ML-DFT-r2SCAN predicts that Ba₄YBe₃Si₂₁ (space group Imm2, no. 44) has a predicted energy band gap of 0.00 eV. ML-DFT-r2SCAN gives VPd12Ag3 (space group P4/mmm) a K0 of 167 GPa. ML-DFT-HSE06 predicts that Li₂In₂TeS₃ (space group C2, no. 5) has an electronic dielectric constant of 5.06. ML-DFT-r2SCAN predicts that Zr₂AuPdCu₂Al₂ (space group P4̄m2, no. 115) has an enthalpy of formation of -0.55 eV/atom. ML-DFT-r2SCAN gives amorphous SiO2/HfO2 with an oxide layer of 50% Al and 50% P (remark: a learned potential made the glass; this method failed a lab check; the HfO2 is largely crystalline) a threshold-voltage change (ΔVTH) of -0.103 V. ML-DFT-r2SCAN gives the Mg–Se antisite pair in MgCdSeS (space group Pca2₁, no. 29) (charge: 0) a defect formation energy E_form of a closely spaced antisite pair of 5.76 eV. ML-DFT-r2SCAN predicts that CuV₂O₆ (space group Amm2, no. 38) has a static relative permittivity of 9.9. ML-DFT-r2SCAN gives La5CoPtAu (space group P2/m) a K0 of 40.1 GPa. ML-r²SCAN+rVV10 gives P-3m1 CaO2H2(0001) on Pnma Ca3SiO(110) (remark: this method failed a lab check) an interface separation energy of 0.82 J m-2. ML-DFT-r2SCAN gives Sr₂Mg₁₈Sn₈Ir₃Au₁₇ (space group P2₁/c, no. 14) a predicted energy band gap of 0.00 eV. ML-r²SCAN+rVV10 gives InGeSbSe glass (atomic ratio In:Ge:Sb:Se = 7:23:27:43) (remark: a learned potential made the glass) an energy of formation ΔEf of -0.13 eV/atom. ML-r²SCAN+rVV10 gives the (102) surface of ZnBeTe2 (space group I-42d) a surface energy σ of 0.52 J m-2. ML-r²SCAN with HSE06 band edges gives P at the S position in IrSiS (space group P2₁/c, no. 14) (in the growth that favours it most) (remark: further charges may be stable) a defect formation energy E^f for a mid-gap Fermi level of 0.90 eV. ML-DFT-r2SCAN gives Sr₄Al₄PtAu₃ (space group R3m, no. 160) a plasma frequency ωp of 3.84 eV. ML-DFT-HSE06 gives AgZn₂F₆ (space group P4₂/mnm, no. 136) a predicted energy band gap of 2.44 eV. ML-r²SCAN+U gives NiV₂O₄ (space group Imma, no. 74) an enthalpy of formation of -2.13 eV/atom. ML-DFT-r2SCAN gives BaY₂Mg₃ (space group P4/mmm, no. 123) a plasma frequency ωp of 2.97 eV. ML-DFT-r2SCAN predicts that amorphous SiO₂/HfO₂ with a mixed-oxide dipole layer (50% Gd, 50% Nb) (remark: a learned potential made the glass; this method failed a lab check; the HfO2 is largely crystalline) has a threshold-voltage change (ΔVTH) of -0.208 V. ML-DFT-r2SCAN gives Hf15ZrO32 (space group P1) an enthalpy of formation of -3.82 eV/atom. ML-r²SCAN+rVV10 predicts that Ca12Bi4PN3 (space group Im-3m) has a hole effective mass mh* of 0.259 m0. ML-RPBE gives a (0001)-oriented surface of Rh₂AlGe₂ (space group P3̄m1, no. 164) an E_ads(H) from RPBE of 0.22 eV. ML-HSE06 with spin–orbit coupling predicts that the indium phosphide–Mg₀.₆₈₇₅Hg₀.₃₁₂₅Se heterointerface on InP(001) (remark: this method failed a lab check) has a VBM of the first layer relative to the second layer of 0.54 eV. ML-r²SCAN+rVV10 with HSE06 band edges gives antimony(0001) on a scandium disilicate (110) substrate a Schottky barrier to the conduction band of 2.29 eV. ML-DFT-HSE06 predicts that FrRbNaIrF₆ (space group P1̄, no. 2) has a predicted energy band gap of 4.47 eV.